Estimates from a network trained on simulations for materials that may not exist:

When C on O's site in Ta2O5 [Pnma] is calculated with ML-DD-RSH-CAM (remark: further charges may be stable), the acceptor ionization energy (0/1-) is 4.1 eV.

When a S_O center in C3H9N3O3 [#59] is calculated with ML-DD-RSH-CAM (remark: further charges may be stable), the (1+/0) defect level above the top of the valence band is 2.1 eV.

When B migration by the vacancy mechanism in CrB2 [P6/mmm] (path: the easiest) is calculated with ML-r2SCAN on a learned potential's paths, the migration energy ΔEm is 0.9 eV.

We ran ML-r2SCAN+rVV10 on Co5 Pt1 Ta1 Te1(10-11) surface [#194] and found that its WF is 4.5 eV.